Estimates for ideal, clean interfaces

compound	functional	remark	W_sep [J/m2]
I4/mmm NbGa3(101) on P3121 Se(10-10)	surrogate r2SCAN+rVV10	this method failed a lab check: work of separation	1.93
film of Ni₃N (0001) on Te₂O₅ (001)	surrogate r2SCAN+rVV10	this method failed a lab check: work of separation	1.54